Machine-learning estimates, not calculations

compound	symmetry	system	functional	result
silicon	-	complex of a vanadium interstitial and a Cr interstitial	ML-estimated HSE06	complex binding energy (Cr_{i}^• + vanadium_{i}^• -> (Cr_{i}-vanadium_{i})^••, positive if bound) 0.33 eV
alpha-aluminum oxide	R-3c	complex of a substitutional W impurity at the Al site and a substitutional Ga impurity at the Al site	surrogate HSE06	complex binding energy (Ga_{Al}^× + W_{Al}′′ -> (Ga_{Al}-W_{Al})′′, positive if bound) 0.29 eV
disilicon dinitride oxide	Cmc2_1	complex of a vacancy on the N sublattice and a substitutional Cl impurity at the O site	ML-predicted HSE06	complex binding energy (EF at midgap, positive if bound) 1.62 eV
wurtzite GaN	P63mc	vacancy of N next to interstitial Be	ML-HSE06	complex binding energy (V_{N}′ + Be_{i}^•• -> (V_{N}-Be_{i})^•, positive if bound) 2.68 eV